Learned estimates of DFT results for materials that may not exist (not simulated directly)

## Zr$_4$NbC$_5$ (space group C2/m, #12), (11-1) facet
ML-r²SCAN results
surface energy: 2.3 J/m²

## HgCdS$_2$ (space group P3m1, #156), missing Hg atom, growth conditions giving the lowest defect formation energy
ML-r2SCAN+rVV10 with HSE06 band edges results
remark: further charges may be stable
formation energy with Fermi level in mid gap: 1.8 eV

## GdCrN4 (space group Cmmm)
ML-r²SCAN results
formation energy: -0.6 eV per atom

## NbRh$_3$(110)/CaZrO$_3$(010) stack
ML-r2SCAN+rVV10 with HSE06 band edges results
remark: this method failed a lab check
electron barrier: 2.0 eV

## non-crystalline IGTO (Ga:In:Sn = 43:37:20)
ML-r2SCAN+rVV10 results
remark: a learned potential made the glass
density: 6.2 g/cm³

## Ni$_6$Ge$_3$Sb (space group C2, #5)
ML-r²SCAN results
formation energy: -0.2 eV per atom

## In0.4375Ga0.5625As/Al0.8125Ga0.1875P on GaAs(110)
ML-HSE06+SOC results
remark: this method failed a lab check
electron barrier from the first layer into the second: 0.2 eV

## non-crystalline arsenic-sulfur (45 at.% As and 55 at.% S)
ML-r2SCAN+D3 results
remark: a learned potential made the glass
formation energy: 0.0 eV/atom

## Ti3Ru4Sn (space group Pmmm)
ML-r²SCAN results
predicted band gap: 0.0 eV

## scandium disilicate (Sc$_2$Si$_2$O$_7$) (space group Fd-3m, #227)
ML-PBE0 results
predicted band gap: 6.5 eV

## Au(001) on Ta-ended Ta2AlC(0001) (211 MAX structure)
ML-r2SCAN+rVV10 results
remark: this method failed a lab check
work of separation: 4.4 J/m²

## SrCaP$_2$ (space group P-62m, #189), Co incorporated on the P sublattice
ML-r2SCAN+rVV10 with HSE06 band edges results
remark: further charges may be stable
transition level above valence band (+1/0): 0.3 eV

## Cd$_4$Se$_3$S (space group Pmn2$_1$, #31), F incorporated on the S sublattice
ML-HSE results
remark: further charges may be stable
transition level above valence band (+1/0): 1.7 eV

## Hf$_5$CuSn$_3$ (space group P6$_3$/mcm, #193), (11-22) facet
ML-GGA-PBEsol results
work function: 4.1 eV

## MgPd$_3$S$_4$ (space group I4/mmm, #139)
ML-r²SCAN results
plasma frequency: 1.0 eV

## Ho$_2$Al$_2$VMo$_3$O$_{16}$ (space group C2/c, #15)
ML-DD-r2SCANH with spin-orbit coupling results
remark: 4f levels left out
predicted band gap: 1.7 eV

## CaTiV2O8 (space group I-4m2)
ML-r²SCAN results
electron effective mass: 1.1 electron masses

## Pt$_2$Ge/Ga$_2$AsP(110) stack
ML-r2SCAN with HSE06 band edges results
remark: this method failed a lab check
electron barrier: 1.2 eV

## amorphous Si38Ta31Al31 oxide
ML-r²SCAN results
remark: a learned potential made the glass
formation energy: -3.0 eV/atom

## rhodium diphosphide (RhP$_2$) (space group P2$_1$/c, #14), O incorporated on the P sublattice
ML-HSE results
remark: further charges may be stable
transition level above valence band (+1/0): 0.5 eV

## AgCd$_2$AlTe$_4$ (space group I-42m, #121), missing Te atom
ML-r2SCAN+rVV10 with HSE06 band edges results
remark: further charges may be stable
transition level above valence band (0/-1): 1.4 eV

## potassium molybdate (K$_2$MoO$_4$) (space group Pnma, #62)
ML-r2SCAN+rVV10 results
formation energy: -2.3 eV per atom

## SrCoPdAl$_5$ (space group Cmmm, #65)
ML-r²SCAN results
predicted band gap: 0.0 eV

## Si4GeSe6 (space group Cc)
ML-r2SCAN+rVV10 results
electron effective mass: 0.9 electron masses